Sn(SeO₄)F₂ (Immm) | ML-r2SCAN+rVV10 | E_form: -1.45 eV/atom